Machine-learning estimates, not calculations

At the estimated r2SCAN+rVV10 level, Ir (111) on top of Ta₂B (101) (remark: this method has passed no lab check, and failed one on pairs that react) shows a work of separation of 5.41 J/m2.

According to estimated r2SCAN+rVV10, VB (010)/SrSn (001) has a work of separation of 2.07 J/m2.

According to estimated r2SCAN+rVV10, Ir₂P (111)/Hf₅Ge₃ (0001) has a work of separation of 4.4 J/m2.

At the estimated r2SCAN+rVV10 level, In (001)/CdCl₂ (0001) (remark: this method failed a lab check: work of separation) shows a work of separation of 0.22 J/m2.

At the estimated r2SCAN+rVV10 level, ThRh₃ (111)/SrPd₂ (111) shows a work of separation of 2.9 J/m2.

According to estimated r2SCAN+rVV10, Hf (0001)/FeS₂ (100) (remark: this method failed a lab check: work of separation) has a work of separation of 3.34 J/m2.

At the estimated r2SCAN+rVV10 level, Cs (111)/AuZn (111) shows a work of separation of 1.08 J/m2.

According to estimated r2SCAN+rVV10, SrPd₅ (0001)/HoMg (110) has a work of separation of 4.06 J/m2.

At the estimated r2SCAN+rVV10 level, CoSi₂ (110)/Fe₃Al (100) shows a work of separation of 3.98 J/m2.

According to estimated r2SCAN+rVV10, MgSb₂O₆ (001)/Ag₂GeS₃ (110) has a work of separation of 1.38 J/m2.

According to estimated r2SCAN+rVV10, Bi₂Se₃O₁₀ (100)/AlF₃ (011̄2) has a work of separation of 0.51 J/m2.

According to estimated r2SCAN+rVV10, Re (0001) on top of MgCO₃ (101̄4) (remark: this method failed a lab check: a work of adhesion's change between two substrates) has a work of separation of 0.68 J/m2.